Q: What does ML-r2SCAN+D3 give for melt-quenched amorphous GaSiTeSe (atomic ratio Ga:Si:Te:Se = 9:16:28:47) (remark: a learned potential made the glass)?
A: The formation energy E$_{f}$ is -0.24 eV per atom.

Task: estimate the ML-r2SCAN meta-GGA result for amorphous Sc48Ga42Y10 oxide (remark: a learned potential made the glass).
Answer: formation energy E$_{f}$ -2.98 eV per atom

Task: estimate the ML-r2SCAN meta-GGA result for melt-quenched amorphous Y–Si–Al–Ta–O (13.5 at.% Y, 9.5 at.% Si, 9.1 at.% Al, 4.4 at.% Ta and 63.6 at.% O) (remark: a learned potential made the glass).
Answer: formation energy E$_{f}$ -3.32 eV per atom

Q: What does ML-r2SCAN+D3 give for amorphous Si13Ge15As2Te70 (remark: a learned potential made the glass)?
A: The formation energy E$_{f}$ is 0.06 eV per atom.